About these data: all values are estimated by a machine-learned model of the named method and are neither calculated nor measured. Some random noise has been added.

The ML-estimated r²SCAN value of the interfacial dopant segregation energy for an extra Pd atom between lattice sites at the buried interface of Sc₃Si₅ (AlB2 type with ordered vacancies)-covered Ge(001) (remark: an idealized interface) is -1.9 eV.
With exchange and correlation described by ML-estimated r²SCAN, the interface segregation energy (lowest-energy interface site minus semiconductor bulk site) for the Hf₃Si₂/Ge(111) heterointerface hosting In substituting for Ge (remark: an idealized interface) is -1.17 eV.
We consider one In atom in place of a host Si atom at the interface between Nb₀.₉Ti₀.₁O₂.₄₅ and SiGe(001) (remark: an idealized interface; a learned potential made the glass), for which the ML-estimated r²SCAN dopant segregation energy (best interface site relative to the semiconductor interior, negative if the interface is preferred) is 0.1 eV.
Estimated interface segregation energy (lowest-energy interface site minus semiconductor bulk site) for the ErBi/Si(111) interface with interstitial Fe (remark: an idealized interface) (ML-estimated r²SCAN): about -1.4 eV.
The interfacial segregation energy for Cl at an interstitial site at the interface of Y₀.₈Al₀.₂O₁.₅ on Si(001) (remark: an idealized interface; a learned potential made the glass), according to ML-estimated r²SCAN, is -5.42 eV.
For one Mn atom in an interstitial position at the buried interface of C₄₉-TiSi₂-covered Ge(111) (remark: an idealized interface), the dopant segregation energy (best interface site relative to the semiconductor interior, negative if the interface is preferred) expected from ML-estimated r²SCAN is -2.6 eV.
The ML-estimated r²SCAN data give the interfacial segregation energy for interstitial Zn where Na meets Si(110) (remark: an idealized interface) as -2.0 eV.
Property: interfacial segregation energy; system: a single Cu interstitial at the HfIr₃/SiGe(110) interface (remark: an idealized interface); ML-estimated r²SCAN value: about -1.23 eV.
Entry for a single vanadium interstitial at the buried interface of V₃Si (A15)-covered Ge(001) (remark: an idealized interface): ML-estimated r²SCAN dopant segregation energy = -3.18 eV.
In the case of the Gd₃Si₅/Ge(111) heterointerface hosting Te occupying one Ge site (remark: an idealized interface), the segregation energy (minimum dopant energy over interface sites minus its energy within the semiconductor) from ML-estimated r²SCAN is -2.3 eV.
For an interface between AlN₀.₁₄O₁.₂₉ and Si(001) containing Se occupying one Si site (remark: an idealized interface; a learned potential made the glass), ML-estimated r²SCAN gives the segregation energy (negative when the best interface site is more stable than a site inside the semiconductor) as -1.30 eV.
For a system consisting of the Hf interstitial placed at the Cd-on-Si(110) interface (remark: an idealized interface), the ML-estimated r²SCAN bulk-to-interface transfer energy (dopant energy at the best interface site minus that in the semiconductor) is about -1.95 eV.
The ML-estimated r²SCAN value of the best-site segregation energy for the Li interstitial at the interface between YNi and Si(001) (remark: an idealized interface) is -0.8 eV.
The ML-estimated r²SCAN result for the interface segregation energy (referenced to the dopant inside the semiconductor, negative if the best interface site attracts it) of the BeAu/Si(001) heterointerface hosting the Ru interstitial (remark: an idealized interface) is -1.5 eV.
The ML-estimated r²SCAN result for the minimum segregation energy (interface minus semiconductor interior, at the most favourable site) of the Fe_i defect sitting between the NiGe (MnP type) film and the Si(111) surface (remark: an idealized interface) is -2.30 eV.
If you need the dopant segregation energy for interstitial Zr at the junction of Ta₂Co and Si(001) (remark: an idealized interface), ML-estimated r²SCAN gives -3.0 eV.
If you need the minimum segregation energy (interface minus semiconductor interior, at the most favourable site) for Se on the Si sublattice at the boundary between Si(110) and a film of PdSi (MnP type) (remark: an idealized interface), ML-estimated r²SCAN gives -2.3 eV.
The ML-estimated r²SCAN functional places the segregation energy per dopant atom for a single Sb atom replacing Si sitting between the Nb₃Rh (relaxed from COD 1538197) film and the SiGe(110) surface (remark: an idealized interface) at -1.7 eV.
